Estimated by a model fitted to DFT

Formula & Theory & Remark & Work of separation [J/m²] \\
\hline
K(110) on GeO2(0001) (quartz structure) & estimated r2SCAN+rVV10 & this method failed a lab check: a work of adhesion's change between two substrates & 0.87 \\
Y(0001) on an Y$_{2}$SiO$_{5}$(001) substrate & estimated r2SCAN+rVV10 & this method failed a lab check: a work of adhesion's change between two substrates & 1.52 \\
cubic MgTe$_{2}$(100)/orthorhombic GeAsSe(001) stack & estimated r2SCAN+rVV10 & - & 0.24 \\
hexagonal Pt$_{2}$Si$_{3}$(10$\bar{1}$0)/hexagonal Ru(0001) stack & estimated r2SCAN+rVV10 & - & 3.58 \\
monoclinic NiPS$_{3}$(001)/tetragonal AlInP$_{2}$(100) [zincblende (110)] stack & estimated r2SCAN+rVV10 & - & 0.33 \\
rhombohedral Sb(0001)/NaCl-type InTe(111) stack & estimated r2SCAN+rVV10 & - & 0.76 \\
Pt(111) on a Mo$_{2}$N(100) substrate & estimated r2SCAN+rVV10 & this method has passed no lab check, and failed one on pairs that react & 4.01 \\
body-centered cubic Na(110)/cubic V$_{3}$Sb(111) stack & estimated r2SCAN+rVV10 & - & 1.16 \\
rhombohedral Ni$_{3}$Se$_{2}$(11$\bar{2}$0)/cubic GaSb(110) stack & estimated r2SCAN+rVV10 & this method failed a lab check: work of separation & 1.9 \\
TaN(11$\bar{2}$0) [P$\bar{6}$2m]/cubic antiperovskite Na$_{3}$OCl(100) stack & estimated r2SCAN+rVV10 & this method failed a lab check: work of separation & 1.27 \\
cuprite Cu$_{2}$O(110)/tetragonal K$_{2}$UO$_{4}$(001) stack & estimated r2SCAN+rVV10 & - & 1.01 \\
trigonal Sc$_{2}$C(0001)/cubic LaS(100) stack & estimated r2SCAN+rVV10 & - & 1.32 \\
hexagonal close-packed Os(10$\bar{1}$1)/orthorhombic Sr$_{2}$Si(001) stack & estimated r2SCAN+rVV10 & this method failed a lab check: work of separation & 2.98 \\
Pnma ZrGe(110) on Pm-3m TmMg(100) & estimated r2SCAN+rVV10 & - & 2.51 \\
Pm-3n Nb3Ge(111) on P63/mmc MoS2(0001) & estimated r2SCAN+rVV10 & this method failed a lab check: work of separation & 1.36 \\
tetragonal Ba$_{2}$CaWO$_{6}$(112)/tetragonal SrHCl(001) stack & estimated r2SCAN+rVV10 & - & 0.7 \\
Ga(010) on a V$_{2}$C(110) substrate & estimated r2SCAN+rVV10 & this method has passed no lab check, and failed one on pairs that react & 3.29 \\
hexagonal Co(0001)/rhombohedral NaRhO$_{2}$(10$\bar{1}$4) stack & estimated r2SCAN+rVV10 & this method failed a lab check: work of separation & 1.9 \\
hexagonal Tb(10$\bar{1}$0)/orthorhombic BaCl$_{2}$(001) stack & estimated r2SCAN+rVV10 & this method failed a lab check: work of separation & 0.55 \\
cubic RuAl(110)/rhombohedral Bi$_{2}$Se$_{3}$(0001) stack & estimated r2SCAN+rVV10 & this method failed a lab check: work of separation & 1.22 \\
Cu(111) on Li2O(110) (antifluorite structure) & estimated r2SCAN+rVV10 & this method failed a lab check: a work of adhesion's change between two substrates & 1.19 \\
Al(111) on a TiAl-ended Ti$_{3}$AlN(111) substrate & estimated r2SCAN+rVV10 & this method has passed no lab check, and failed one on pairs that react & 3.16 \\
La(111) on a Ti-ended Ti$_{3}$SiC$_{2}$(0001) substrate & estimated r2SCAN+rVV10 & this method has passed no lab check, and failed one on pairs that react & 2.63 \\
β-DyH$_{2}$(111)/monoclinic Cu$_{6}$Sn$_{5}$(100) stack & estimated r2SCAN+rVV10 & - & 1.56 \\